According to ML-PBE0, nitrogen on the oxygen site in strontium oxide in No. 186 (remark: further charges may be stable) has a charge-state transition level (-1/0) referenced to the VBM of 2.94 eV.

According to ML-r²SCAN+rVV10 with HSE06 band edges, tetragonal InGaP2(112) [zincblende (110)] on tetragonal HgCdTe2(100) [zincblende (110)], fit 3 has a barrier height for holes going from InGaP2 to HgCdTe2 of -0.17 eV.

According to ML-r²SCAN+rVV10, amorphous Te-S-Si-As (41 at.% S, 8 at.% Si and 5 at.% As, balance Te) (remark: a learned potential made the glass) has a formation energy of -0.08 eV per atom.

At the ML-r²SCAN+rVV10 level, amorphous Ge61Ti24Ni15 oxide (remark: a learned potential made the glass) shows a formation energy of -2.10 eV per atom.

At the ML-r²SCAN level, the (110) surface of Fe3B in Cmcm shows a workfunction of 4.26 eV.

At the ML-r²SCAN level, Ti in dilute solid solution in boron in No. 229 shows a solution energy E_sol (elemental solute reference) of -1.36 eV.

At the ML-r²SCAN level, Zr4NiGa12 intermetallic in No. 229 shows a predicted energy gap of 0.00 eV.

According to ML-r²SCAN+rVV10, the rhombohedral Ge4As2Te7(0001)/hexagonal Zr(10-11) interface, fit 3 (remark: this method failed a lab check) has a work of separation of 2.51 J/m2.